Calculated results with some random noise added

* β-Ga2O3 (C2/m), Be substituting for Ga next to a Si atom occupying a Ga site: approximate HSE06 binding energy of the neutral pair 3.51 eV
* GeO2, interstitial B atom with charge +3, α-quartz: approximate r2SCAN (remark: r2SCAN's barrier changed by +0.32 eV from the smaller supercell to the larger, so it may not be converged in the cell's size) diffusion barrier (along [0 0 1]) 0.66 eV
* ferroelectric orthorhombic HfO2, one Ta atom in place of a host Hf atom with the Al_Hf substitutional defect as its nearest neighbour: approximate HSE06 +2/+1 charge-state transition energy above the VBM 0.26 eV
* zinc-blende ZnS, Zn vacancy paired with the Zn vacancy at nearest-neighbour distance: approximate HSE06 (remark: v_Zn–v_Zn can rearrange into a lower defect) binding energy of the complex formed via v_Zn(-2) + v_Zn(-1) → v_Zn–v_Zn(-3) 0.01 eV
* silicon, substitutional Al on the Si site next to the Au-on-Si substitution: approximate HSE06 complex binding energy, Al_Si(-1) + Au_Si(0) → Al_Si–Au_Si(-1) 0.36 eV
* α-Al2O3, vacancy-mediated Ca_Al (V_Al partner) with charge -4: approximate r2SCAN (remark: 2 of the search's elastic bands or relaxations gave no result, which could hide a lower path; The guest and the vacancy have formal charges of one sign, so they may repel, and be kept together only by the definition) energy barrier for diffusion (excluding formation) (within the (0 0 1) plane) 1.98 eV
* 4H-SiC, titanium on the silicon site paired with a missing carbon atom: approximate HSE06 E_B (neutral) 1.97 eV
* GaN, Mg_Ga-V_Ga pair, q = -4, wurtzite: approximate r2SCAN (remark: The guest and the vacancy have formal charges of one sign, so they may repel, and be kept together only by the definition) diffusion barrier (within the (0 0 1) plane) 1.89 eV
* B4 ZnO, nearest-neighbour pair of a single Sn atom replacing Zn and Sn at a site normally held by Zn: approximate HSE06 (remark: at or just beyond a band edge in HSE06) CBM-referenced depth of ε(+2/0) -0.85 eV
* periclase (MgO), O vacancy beside B at a Mg site: approximate HSE06 (remark: B_Mg–v_O can rearrange into a lower defect) binding energy (positive if they attract) (between neutral defects) 0.27 eV
* hafnon (HfSiO4), B_Si-La_Hf pair: approximate HSE06 binding energy (positive if they attract) (B_Si(-1) + La_Hf(-1) → B_Si–La_Hf(-2)) -0.14 eV
* quartz (SiO2) (P3221), N occupying one O site and the O monovacancy on neighbouring sites: approximate HSE06 (remark: N_O–v_O(0) has rearranged away from the named sites) energy of the 0/-1 transition above the valence band top 5.82 eV
* Hf0.5Zr0.5O2 in hafnia's polar orthorhombic form, with Hf and Zr in alternate (001) planes, substitutional carbon on the oxygen sublattice next to an Y_Zr substitution: approximate HSE06 pair binding energy (C_O(-1) + Y_Zr(-1) → C_O–Y_Zr(-2)) -0.35 eV
* cubic In2O3, nearest-neighbor pair of magnesium at an indium site and germanium replacing an indium atom: approximate HSE06 binding energy in the neutral charge state 2.33 eV
* monoclinic ZrO2, Ga on the Zr site paired with an extra, interstitial F atom: approximate HSE06 (remark: F_i can rearrange into a lower defect) Fermi-level-dependent binding energy at mid-gap 0.4 eV
* bulk hexagonal BN, nearest-neighbour configuration of a single B vacancy and O substituting for N: approximate HSE06 (remark: v_B can rearrange into a lower defect) binding energy of the neutral pair 6.32 eV